Calculated results with some random noise added

At the approximate hybrid DFT (HSE06) level, the F–Mg complex (F_O–Mg_Hf) in ferroelectric orthorhombic HfO2 shows a binding energy (positive if they attract) (F_O(-1) + Mg_Hf(-2) → F_O–Mg_Hf(-3)) of 0.65 eV.